Estimated by a model fitted to DFT

Q: What does ML-predicted HSE06 give for La on Hf's site next to Lu on Hf's site in HfO2 (Pca21)?
A: The association energy (positive = bound) for Fermi level at the host's own trapped hole's level is 0.69 eV.

Q: What does ML-HSE06 give for N on C's site next to interstitial K in C (Fd-3m)?
A: The association energy (positive = bound) for N_{C}^1- + K_{i}^1+ ⇌ (N_{C}-K_{i})^0 is 2.66 eV.

Task: estimate the ML-estimated HSE06 result for the complex formed by a Cl substitutional on C and a Sn substitutional on C in 4H-silicon carbide.
Answer: association energy (positive = bound) for Fermi energy at the conduction band edge 0.16 eV

Task: estimate the ML-predicted HSE06 result for the complex formed by a Si substitutional on Ga and a Ta substitutional on Ga in wurtzite gallium(III) nitride (P6_3mc).
Answer: association energy (positive = bound) for Fermi energy at the valence band edge -0.84 eV

Q: What does surrogate HSE06 give for the complex formed by interstitial N and interstitial vanadium in diamond cubic silicon (Fd-3m)?
A: The association energy (positive = bound) for N_{i}^1- + vanadium_{i}^1+ ⇌ (N_{i}-vanadium_{i})^0 is 2.29 eV.

Task: estimate the ML-estimated HSE06 result for the complex formed by a C substitutional on O and a Cl substitutional on O in tetragonal stannous oxide.
Answer: association energy (positive = bound) for neutral defects 0.31 eV

Q: What does ML-estimated HSE06 give for the complex formed by a Mg substitutional on Al and interstitial Be in θ-aluminium oxide?
A: The association energy (positive = bound) for Mg_{Al}^1- + Be_{i}^2+ ⇌ (Mg_{Al}-Be_{i})^1+ is 1.49 eV.

Task: estimate the ML-estimated HSE06 result for Be on Al's site next to interstitial Fe in wurtzite AlN (P63mc).
Answer: association energy (positive = bound) for Fermi energy at the conduction band edge 0.45 eV

Q: What does ML-HSE06 give for C on S's site next to Cu on Mo's site in 2H-MoS2 (P63/mmc)?
A: The association energy (positive = bound) for Fermi energy at mid-gap is 0.87 eV.

Task: estimate the estimated HSE06 result for the complex formed by a Nb substitutional on Ga and a Zn substitutional on Ga in zinc blende gallium(III) arsenide.
Answer: association energy (positive = bound) for Nb_{Ga}^1+ + Zn_{Ga}^1- ⇌ (Nb_{Ga}-Zn_{Ga})^0 0.34 eV

Task: estimate the estimated HSE06 result for the complex formed by a F substitutional on As and a vacancy on the Ga sublattice in CuAu-I ordered In0.5Ga0.5As (P-4m2) (ordered mixed crystal).
Answer: association energy (positive = bound) for neutral defects 3.09 eV

Q: What does ML-HSE06 give for Be on Zn's site next to a vacancy of O in wurtzite ZnO (P63mc)?
A: The association energy (positive = bound) for Be_{Zn}^0 + V_{O}^0 ⇌ (Be_{Zn}-V_{O})^0 is -0.2 eV.

Q: What does ML-HSE06 give for the complex formed by a Cu substitutional on La and a Ti substitutional on Al in rhombohedral lanthanum aluminum oxide (R-3c)?
A: The association energy (positive = bound) for Cu_{La}^2+ + Ti_{Al}^1+ ⇌ (Cu_{La}-Ti_{Al})^3+ is 0.03 eV.

Task: estimate the ML-HSE06 result for Ag on Ga's site next to P on O's site in β-Ga2O3 (C2/m).
Answer: association energy (positive = bound) for Ag_{Ga}^2- + P_{O}^1- ⇌ (Ag_{Ga}-P_{O})^3- -0.53 eV

Q: What does estimated HSE06 give for the complex formed by a Li substitutional on Si and a Zr substitutional on Si in β-silicon nitride?
A: The association energy (positive = bound) for Li_{Si}^2- + Zr_{Si}^0 ⇌ (Li_{Si}-Zr_{Si})^2- is 0.47 eV.

Task: estimate the surrogate HSE06 result for the complex formed by a Hf substitutional on Sn and a vacancy on the O sublattice in cassiterite (stannic oxide).
Answer: association energy (positive = bound) for Hf_{Sn}^0 + V_{O}^2+ ⇌ (Hf_{Sn}-V_{O})^2+ 0.1 eV

Q: What does ML-predicted HSE06 give for the complex formed by a Be substitutional on Hf and an Y substitutional on Zr in ordered Hf0.5Zr0.5O2 (Pc) (ordered mixed crystal)?
A: The association energy (positive = bound) for Fermi energy at mid-gap is -0.02 eV.

Task: estimate the estimated HSE06 result for the complex formed by a Fe substitutional on La and a Hf substitutional on La in A-type lanthanum(III) oxide.
Answer: association energy (positive = bound) for Fermi energy at mid-gap 0.27 eV

Q: What does ML-estimated HSE06 give for the complex formed by an I substitutional on O and a Se substitutional on O in InGaZnO4 (IGZO) (P2/m) (ordered mixed crystal)?
A: The association energy (positive = bound) for I_{O}^1+ + Se_{O}^2+ ⇌ (I_{O}-Se_{O})^3+ is -0.09 eV.

Q: What does ML-predicted HSE06 give for the complex formed by a P substitutional on Ge and a Te substitutional on O in alpha-quartz germanium oxide?
A: The association energy (positive = bound) for P_{Ge}^1- + Te_{O}^0 ⇌ (P_{Ge}-Te_{O})^1- is 1.68 eV.

Q: What does ML-HSE06 give for Cu on Si's site next to N on O's site in α-quartz SiO2 (P3221)?
A: The association energy (positive = bound) for Cu_{Si}^1+ + N_{O}^1+ ⇌ (Cu_{Si}-N_{O})^2+ is 4.21 eV.